Within ML-DFT-r2SCAN, a-Ge₀.₉₅Ti₀.₀₅O₂ (remark: a learned potential made the glass) is found to have a predicted band gap including tail states of 3.8 eV.

Within ML-r2SCAN+D3, amorphous Ge29Ga51Se20 (remark: a learned potential made the glass) is found to have a predicted energy gap excluding band tails of 1.5 eV.